# Values estimated by a neural network for known or invented materials

| crystal | symmetry | system | method | remark | valence band maximum below the vacuum level [eV] |
|---|---|---|---|---|---|
| cesium strontium fluoride (Cs₂SrF₄) | Pbam | (110) face | ML-r²SCAN | - | 5.9 |
| ErGaO3 | Pnma | (112) surface | ML-r²SCAN | 4f levels left out | 6.7 |
| zirconium tin oxide (ZrSnO₃) | R3m | (11-20) face | ML-r²SCAN | - | 5.2 |
| Sr₂Ca₃Ge₂N₆ (11-1) | C2/c | - | ML-r²SCAN | - | 2.8 |
| Sc3O5 | P1 | (010) surface | ML-r²SCAN | - | 5.5 |
| Cd₅SeS₄ (0001) | R3m | - | ML-r²SCAN+rVV10 | - | 6.0 |
| potassium vanadium cadmium chloride (K₂V₂CdCl₁₄) | Cmme | (010) face | ML-r²SCAN+rVV10 | - | 7.4 |
| cadmium zinc selenide (CdZnSe₂) | I-42d | (110) face | ML-r²SCAN | - | 6.0 |
| sodium tin selenide (Na₄SnSe₄) | P1 | (100) face | ML-r²SCAN+rVV10 | - | 5.0 |
| intermetallic FrPbBi (110) | Imm2 | - | ML-r²SCAN+rVV10 | - | 3.1 |
| lutetium rhodium lead bromide (LuRhPbBr₈) | Pm | (101) face | ML-r²SCAN | - | 6.7 |
| Ca4Nb2O9 | P-3c1 | (0001) surface | ML-r²SCAN+U | - | 3.8 |
| Ga₄SbAs₃ (010) | Pmn2₁ | - | ML-r²SCAN+rVV10 | - | 4.9 |
| BeGa₆SiAs₈ (110) | F-43m | - | ML-r²SCAN | - | 5.2 |
| InSbS₄ (101) | P2/m | - | ML-r²SCAN | - | 6.3 |
| radium scandium plutonium oxide (Ra₂ScPuO₆) | Fm-3m | (100) face | ML-r²SCAN | - | 3.2 |
| Ag5SrTiVS8 | P21212 | (001) surface | ML-r²SCAN+rVV10 | - | 5.7 |
| aluminum iron oxide (Al₃FeO₆) | R-3c | (10-11) face | ML-r²SCAN | - | 6.3 |
| sodium selenide (Na₂Se) | P6₃/mmc | (11-22) face | ML-r²SCAN+rVV10 | - | 3.8 |
| Cs₃TaNb₂Te₆Br₆ (010) | Pc | - | ML-r²SCAN | - | 4.9 |
| potassium actinium sulfide (KAc₅S₈) | I-4 | (112) face | ML-r²SCAN+rVV10 | - | 5.0 |
| sodium strontium silver sulfide (NaSrAgS₂) | I4₁/amd | (100) face | ML-r²SCAN+rVV10 | - | 4.6 |
| CsGaSi3P4 | P21/m | (010) surface | ML-r²SCAN | - | 2.6 |
| Dy₂O₂S (01-11) | P-3m1 | - | ML-r²SCAN | 4f levels left out | 5.4 |
| FrAsCl₄ (100) | Pbcm | - | ML-r²SCAN | - | 6.5 |
| KCaBr3 | Pnma | (011) surface | ML-r²SCAN | - | 6.7 |
| Zn₂Ag₆I₅Br₅ (110) | I4/mcm | - | ML-r²SCAN+rVV10 | - | 6.2 |
| Li₂MgGeTe₄ (211) | I-4 | - | ML-r²SCAN+rVV10 | - | 5.4 |
| silver chromium sulfide (AgCrS₂) | P6₃mc | (10-12) face | ML-r²SCAN | - | 5.5 |
| CaSrPdTiO6 | F-43m | (110) surface | ML-r²SCAN | - | 6.3 |
| CsRb₂Ge₂Cl₇ (101) | C2/m | - | ML-r²SCAN+rVV10 | - | 5.3 |
| Ti₂Al₆SiO₁₅ (0001) | R-3m | - | ML-r²SCAN | - | 8.1 |